| Crystal | Functional | Conduction band offset Ec(film) − Ec(substrate) [eV] |
|---|---|---|
| film of CaO(100) on InP(111)B | ML-r²SCAN+rVV10 with HSE06 band edges | 1.92 |
| I-42m Ag2BaGeS4(001) on Fd-3m Si(110) | ML-r²SCAN+rVV10 with HSE06 band edges | 0.20 |